Compound & Space group & Functional & Frequency of the highest polar LO mode [cm-1] \\
\hline
WIn$_2$O$_6$ & P4$_2$/mnm & ML-r2SCAN & 792 \\
CaTiVP$_3$O$_{12}$ & Cc & ML-r²SCAN+U and HSE06 & 1253 \\
HfNa$_2$C$_2$F$_{10}$ & P$\bar{6}$2m & ML-r2SCAN & 1339 \\
CdRbClF$_2$ & P4mm & ML-r2SCAN & 437 \\
Nb2O5 & C2/m & ML-r²SCAN and r²SCAN+rVV10 & 1022 \\
Na2SnAs2 & P-1 & ML-r²SCAN+rVV10 and r²SCAN & 259 \\
Sn$_2$ClH$_3$ & C222$_1$ & ML-r2SCAN & 2095 \\
RbBrF4 & I4/mcm & ML-r2SCAN & 553 \\
Ba3PtAc10O20 & C2/m & ML-r2SCAN & 586 \\
PrSeF & P4/nmm & ML-r2SCAN & 368 \\
TiHf$_3$O$_8$ & Cm & ML-r2SCAN & 858 \\
In$_2$Ba$_3$Te$_6$ & C2/c & ML-r²SCAN and r²SCAN+rVV10 & 194 \\
ThHf$_3$LaAc$_3$O$_{14}$ & Fd$\bar{3}$m & ML-r2SCAN & 677 \\
Mg3WO4 & Cmmm & ML-PBEsol+U & 665 \\
SrSi$_4$S$_3$O$_6$ & R$\bar{3}$ & ML-r2SCAN & 1068 \\
LaTlSe$_2$ & R$\bar{3}$m & ML-r²SCAN and r²SCAN+rVV10 & 187 \\